Formula & Method & Interlayer distance at the interface [angstrom] \\
\hline
platinum(111) coating on δ-MoN-structured molybdenum mononitride (10−11) & ML-r²SCAN+rVV10 & 2.04 \\
tantalum(110) coating on rock salt-structured tantalum carbide (001) & ML-r²SCAN+rVV10 & 1.82 \\
Hf(0001) on LaOBr(001) (matlockite structure) & ML-r²SCAN+rVV10 & 2.27 \\
V(110) on ReB2(11−20) (rhenium diboride structure) & ML-r²SCAN+rVV10 & 1.74 \\
AgMg(110) on TiO2(101) (anatase structure) & ML-r²SCAN+rVV10 & 1.77 \\
iron(110) coating on Al-terminated aluminium diboride-structured aluminum diboride (10−14) & ML-r²SCAN+rVV10 & 1.62 \\
iridium(111) coating on Ti-terminated aluminium diboride-structured titanium diboride (0001) & ML-r²SCAN+rVV10 & 2.20 \\
nickel(001) coating on CuAl2-structured ditantalum silicide (112) & ML-r²SCAN+rVV10 & 1.56 \\
Rh(001) on VB(111) (CrB structure) & ML-r²SCAN+rVV10 & 1.54 \\
tantalum(110) coating on silicon carbide (10−10) (4H type) & ML-r²SCAN+rVV10 & 1.79 \\
gold(111) coating on titanium disilicide (010) (C54 type) & ML-r²SCAN+rVV10 & 1.68 \\
Re(0001) on Sc2O3(110) (bixbyite structure) & ML-r²SCAN+rVV10 & 1.89 \\